# Values estimated by a neural network

| Formula | Functional | Remark | Dielectric constant κ (static) |
|---|---|---|---|
| a-Nb$_{0.61}$Al$_{0.2}$Ti$_{0.19}$O$_{2.205}$ | ML-DFT (r2SCAN) | a learned potential made the glass | 20.4 |
| a-Si$_{0.7}$Ti$_{0.3}$O$_{x}$N$_{y}$ (N/(N+O) = 0.23) | ML-DFT (r2SCAN) | a learned potential made the glass | 8.3 |
| amorphous Zn47Bi36Hf10Sn7 oxide | ML-DFT (r2SCAN) | a learned potential made the glass | 20.0 |
| a-Mg$_{0.58}$Zr$_{0.37}$Ti$_{0.05}$O$_{1.42}$ | ML-DFT (r2SCAN) | a learned potential made the glass | 16.8 |
| a-Nb$_{0.62}$La$_{0.19}$Si$_{0.19}$O$_{2.215}$ | ML-DFT (r2SCAN) | a learned potential made the glass | 18.1 |
| a-Si$_{0.78}$Lu$_{0.15}$Al$_{0.07}$O$_{x}$N$_{y}$ (N/(N+O) = 0.5) | ML-DFT (r2SCAN) | a learned potential made the glass | 8.3 |
| a-Sn$_{0.83}$In$_{0.12}$Ga$_{0.05}$O$_{1.915}$ | ML-DFT (r2SCAN) | a learned potential made the glass | 14.7 |
| amorphous B51Si34Hf15 oxide | ML-DFT (r2SCAN) | a learned potential made the glass | 5.02 |
| a-Si$_{0.75}$Sn$_{0.14}$Al$_{0.11}$O$_{1.945}$ | ML-DFT (r2SCAN) | a learned potential made the glass | 4.99 |
| a-Te$_{0.7}$Si$_{0.25}$Nb$_{0.05}$O$_{2.025}$ | ML-DFT (r2SCAN) | a learned potential made the glass | 16.3 |
| a-Sn$_{0.47}$Zn$_{0.36}$Ge$_{0.17}$O$_{1.64}$ | ML-DFT (r2SCAN) | a learned potential made the glass | 13.5 |
| a-Ta$_{0.58}$Nb$_{0.42}$O$_{x}$N$_{y}$ (N/(N+O) = 0.08) | ML-DFT (r2SCAN) | a learned potential made the glass | 22.1 |
| amorphous Y46Hf38Ni16 oxynitride with 82% N | ML-DFT (r2SCAN) | a learned potential made the glass | 22.6 |
| amorphous Nb28Se61Te11 | ML-DFT (r2SCAN) | a learned potential made the glass | 17.4 |
| a-Si$_{0.74}$Te$_{0.22}$Ca$_{0.04}$O$_{x}$N$_{y}$ (N/(N+O) = 0.5) | ML-DFT (r2SCAN) | a learned potential made the glass | 9.0 |
| a-Hf$_{0.37}$La$_{0.32}$Y$_{0.21}$Si$_{0.1}$O$_{1.735}$ | ML-DFT (r2SCAN) | a learned potential made the glass | 19.6 |
| a-In$_{0.77}$Zn$_{0.16}$Hf$_{0.07}$O$_{1.455}$ | ML-DFT (r2SCAN) | a learned potential made the glass | 16.4 |
| amorphous Sb56Ge17S27 | ML-DFT (r2SCAN) | a learned potential made the glass | 32.3 |
| amorphous Hf59Ge34W7 oxide | ML-DFT (r2SCAN) | a learned potential made the glass | 13.4 |
| a-Al$_{0.46}$Ga$_{0.46}$W$_{0.08}$O$_{1.62}$ | ML-DFT (r2SCAN) | a learned potential made the glass | 10.0 |
| a-Si$_{0.68}$Y$_{0.17}$Hf$_{0.15}$O$_{x}$N$_{y}$ (N/(N+O) = 0.5) | ML-DFT (r2SCAN) | a learned potential made the glass | 11.1 |
| a-Zr$_{0.41}$Ta$_{0.34}$Hf$_{0.25}$O$_{2.17}$ | ML-DFT (r2SCAN) | a learned potential made the glass | 20.8 |
| amorphous In73Ca27 oxide | ML-DFT (r2SCAN) | a learned potential made the glass | 14.9 |
| a-Hf$_{0.54}$Zr$_{0.33}$Si$_{0.13}$O$_{2}$ | ML-DFT (r2SCAN) | a learned potential made the glass | 18.1 |